{"formula": "TlSbO4", "sg": "C2/c", "case": "(110) surface", "xc": "ML-r2SCAN", "E_surf [J/m²]": 0.9}
{"formula": "Li3AgSn", "sg": "R3m", "case": "(11-20) surface", "xc": "ML-r2SCAN+rVV10", "E_surf [J/m²]": 0.8}
{"formula": "LiCuSn4", "sg": "I422", "case": "(211) surface", "xc": "ML-r2SCAN", "E_surf [J/m²]": 0.4}
{"formula": "BaSr2TiO5", "sg": "Immm", "case": "(110) surface", "xc": "ML-r2SCAN", "E_surf [J/m²]": 0.9}